Approximate values: calculated results with some random noise added.

Next is Zn in place of Al, Ga or In at the interface of In0.5Al0.5As on In0.5Ga0.5As(001) (1.44×10¹⁴ per cm²), where approximate r²SCAN puts the partition energy (inside In0.5Al0.5As less inside In0.5Ga0.5As) at about 0.13 eV.
If approximate r²SCAN is used for F_i at the Si<sub>0.5</sub>Ge<sub>0.5</sub>/Si(111) heterointerface (1.95×10¹⁴/cm²) (remark: the alloy is an ordered stand-in), the resulting partition energy (inside Si0.5Ge0.5 less inside Si) is -0.12 eV.
Within the approximate HSE06 approximation, the partition energy (inside AlN less inside GaN) for a substitutional Si impurity (Al or Ga site) at the AlN/GaN(0001) interface (2.85×10¹⁴/cm²) takes the value 0.6 eV.
Method: approximate HSE06; property: partition energy (inside Al0.25Ga0.75N less inside GaN); structure: a substitutional Cd impurity (Al or Ga site) at the Al<sub>0.25</sub>Ga<sub>0.75</sub>N/GaN(0001) interface (2.85×10¹⁴/cm²); value: 0.09 eV.
With the approximate HSE06 functional, the partition energy (inside In0.5Al0.5As less inside InP) for a substitutional Ge impurity (Al or In site) at the In<sub>0.5</sub>Al<sub>0.5</sub>As/InP(001) interface (1.43×10¹⁴/cm²) works out to about 0.0 eV.
The approximate HSE06 functional places the partition energy (inside Ge less inside Si0.25Ge0.75) for Zn_Ge or Zn_Si at the Ge/Si<sub>0.25</sub>Ge<sub>0.75</sub>(001) heterointerface (1.59×10¹⁴/cm²) (remark: the alloy is an ordered stand-in) at about -0.3 eV.
Checked the approximate HSE06 partition energy (inside Ge less inside Si) for H_i at the Ge/Si(110) heterointerface (1.59×10¹⁴/cm²) and got -0.08 eV.
The short answer is that the approximate HSE06 partition energy (inside Si0.5Ge0.5 less inside Si) for Cu_i at the Si<sub>0.5</sub>Ge<sub>0.5</sub>/Si(001) heterointerface (1.69×10¹⁴/cm²) (remark: another sort of site lies lower; the alloy is an ordered stand-in) is 0.15 eV.
The partition energy (inside Si0.5Ge0.5 less inside Si) obtained with approximate HSE06 for Te in place of Ge or Si at the interface of Si0.5Ge0.5 on Si(110) (1.19×10¹⁴ per cm²) (remark: the alloy is an ordered stand-in) is about 0.05 eV.
